Surrogate-model predictions

Calculations on Mg on Sn's site next to interstitial Be in rutile SnO2 (P42/mnm) with ML-predicted HSE06 yield a complex binding energy, Mg_Sn(0) + Be_i(+2) → Mg_Sn–Be_i(+2) of 0.91 eV.
Calculations on Ba on Zr's site next to C on O's site in monoclinic ZrO2 (P21/c) with ML-estimated HSE06 yield an energy lowering upon pairing, Ba_Zr(-2) + C_O(0) → Ba_Zr–C_O(-2) of 1.13 eV.
Calculations on Cd substituting for Ga with Lu substituting for Ga as its nearest neighbour in wurtzite GaN with ML-estimated HSE06 yield a binding energy of the -1 complex of 0.02 eV.
With surrogate HSE06, we obtain for an extra O atom between lattice sites paired with a single Nb atom replacing La at nearest-neighbour distance in hexagonal La2O3 (P-3m1) a E_B (neutral) of 4.18 eV.
Calculations on the Mn_Al-V_Al complex in α-Al2O3 with ML-estimated HSE06 yield a fixed-charge binding energy (q = 0) of 1.75 eV.
With ML-HSE06, we obtain for Te on Si's site next to interstitial Co in silicon a stabilization energy of the pair in Te_Si(+2) + Co_i(+1) → Te_Si–Co_i(+3) of -0.83 eV.
With ML-HSE06, we obtain for Y on the Hf sublattice directly beside one Be atom in place of a host Hf atom in HfZrO4 (Pc) (an ordered alloy) a binding energy of the complex formed via Be_Hf(+1) + Y_Hf(0) → Be_Hf–Y_Hf(+1) of 1.33 eV.
Calculations on a complex of O at a site normally held by N and an extra K atom between lattice sites at nearest-neighbour separation in w-AlN with surrogate HSE06 yield a stabilization energy of the pair in O_N(-1) + K_i(+1) → O_N–K_i(0) of 1.43 eV.
Calculations on substitutional Sr on the W site as a nearest neighbour of a single Li interstitial in 2H-WS2 (P63/mmc) with ML-predicted HSE06 yield a stabilization energy of the pair in Sr_W(-2) + Li_i(+1) → Sr_W–Li_i(-1) of 1.03 eV.
With ML-HSE06, we obtain for a nearest-neighbor pair of iron at a silicon site and carbon in place of one oxygen atom in alpha-quartz SiO2 a fixed-charge binding energy for C_O(0) + Fe_Si(-1) → C_O–Fe_Si(-1) of 0.45 eV.
With ML-HSE06, we obtain for a nearest-neighbor pair of interstitial nitrogen and an Y_Hf substitution in monoclinic HfO2 a binding energy (positive if they attract) (between neutral defects) of 2.6 eV.
With ML-predicted HSE06, we obtain for substitutional Be on the Ga site directly beside one B atom in place of a host Ga atom in β-Ga2O3 (C2/m) a binding energy when E_F lies at the conduction band's bottom of 0.01 eV.
Calculations on the O_As-Y_Ga pair in zinc-blende GaAs with ML-HSE06 yield a binding energy (attraction positive) for O_As(-1) + Y_Ga(0) → O_As–Y_Ga(-1) of 1.14 eV.
Calculations on the O interstitial paired with a single Zn vacancy at nearest-neighbour distance in B4 ZnO with surrogate HSE06 yield a binding energy (positive if they attract) (Fermi level at the valence band's top) of 2.28 eV.
Calculations on Co at an interstitial site as a nearest neighbour of one Ti atom in place of a host In atom in c-In2O3 with surrogate HSE06 yield a binding energy (positive if they attract) (between neutral defects) of -0.24 eV.
With estimated HSE06, we obtain for the Au_C-V_C complex in C (Fd-3m) a binding energy for Au_C(+1) + v_C(0) → Au_C–v_C(+1) of 7.97 eV.